Estimates from a network trained on simulations (not first-principles results)

With ML-r2SCAN, we obtain for ZrSeO$_{5}$ (C2/c, no. 15) a static permittivity of 15.3.
Calculations on Y2Ga6Si4As2O23 (P-1) (at 300 K) with ML-r2SCAN yield an isotopically pure lattice thermal conductivity of 3.5 W/(m K).
Calculations on La$_{2}$Y$_{3}$Ni$_{2}$ (C2/m, no. 12) with ML-r2SCAN yield a bulk modulus of 43.0 GPa.
Calculations on the (0001) surface of CaMnO2 (R-3m) (from the bulk band edges) with ML-HSE06 yield an ionization energy of 4.21 eV.
Calculations on Y$_{3}$V$_{2}$In$_{3}$Se$_{12}$ (Pban, no. 50) with ML-r2SCAN yield a predicted band gap of 0.34 eV.
Calculations on Cs$_{2}$MgSe$_{2}$ (I4/mmm, no. 139) with ML-HSE06 yield an electronic permittivity of 3.66.
With ML-r2SCAN+rVV10, we obtain for Td-TaIrTe$_{4}$(001) deposited on orthorhombic YAlO$_{3}$(110), coincidence cell 3 (remark: this method failed a lab check) a work of separation of 0.39 J/m².
With ML-r2SCAN+rVV10, we obtain for a-In$_{38}$Ge$_{34}$Te$_{28}$ (at.%) (remark: a learned potential made the glass) a density of 5.95 g/cm³.
With ML-r2SCAN+rVV10 with HSE06 band edges, we obtain for Pb(111) in contact with Sr-terminated SrZrO$_{3}$(101) an electron barrier of 2.16 eV.
Calculations on Fr$_{2}$LiCeF$_{6}$ (Fm-3m, no. 225) with ML-r2SCAN+U yield an energy of formation of -3.54 eV/atom.
With ML-r2SCAN, we obtain for ordered Ba$_{0.4}$Sr$_{0.6}$CeBr$_{6}$ (C222$_{1}$, no. 20) an electronic permittivity by r2SCAN of 4.29.
With ML-r2SCAN+rVV10, quasi-harmonic to first order, we obtain for CrONF (C2/m, no. 12) a mean linear thermal expansion at 300 K by r2SCAN of 21.4 10⁻⁶/K.
With ML-r2SCAN+D3, we obtain for amorphous Ge30Ga16S54 (remark: a learned potential made the glass) a predicted gap without tail states of 1.91 eV.
With ML-r2SCAN, we obtain for Cu$_{3}$InGaO$_{6}$ (R3m, no. 160) (at a temperature of 300 K) an isotopically pure lattice thermal conductivity of 15.2 W/(m K).
Calculations on amorphous Hf78Al22 oxide with ML-r2SCAN (remark: a learned potential made the glass) yield a static dielectric constant of 17.1.
With ML-r2SCAN+rVV10, we obtain for the (111) surface of Sc$_{3}$Ca (Pm-3m, no. 221) a work function of 3.45 eV.
With ML-r2SCAN, we obtain for CoP (Pnma, no. 62) a plasma frequency of 3.54 eV.
Calculations on V$_{P}^{0}$ in Ru$_{5}$Si$_{3}$P (P6$_{3}$/mcm, no. 193) (P-rich) with ML-r2SCAN yield a defect formation energy of 1.94 eV.
Calculations on Ir vacancy hopping in KIr$_{2}$O$_{3}$(OH) (R-3m, no. 166) (ion charge: 2, path: the easiest) with ML-HSE06 on a learned potential's paths yield a migration barrier of 2.10 eV.
Calculations on a-Ge$_{19}$Te$_{49}$Se$_{32}$ (at.%) with ML-r2SCAN+rVV10 (remark: a learned potential made the glass) yield a density of 4.98 g/cm³.
With ML-r2SCAN, we obtain for a neutral O vacancy in GaHfBO5 (P-1) (O-rich) a defect formation energy of 4.88 eV.
With ML-r2SCAN+rVV10, we obtain for LaOI (P4/nmm, no. 129) a mean lattice thermal conductivity with one isotope of each element at 300 K by the Boltzmann equation in r2SCAN of 5.4 W/(m K).
Calculations on Sc8Sb3Te4S (R-3m) with ML-r2SCAN+rVV10 yield a plasma frequency of 2.96 eV.
Calculations on Ba$_{i}$ diffusion in BaFe$_{4}$O$_{7}$ (C2/c, no. 15) (ion charge: 2, path: the easiest) with ML-HSE06 on a learned potential's paths yield a migration barrier of 0.85 eV.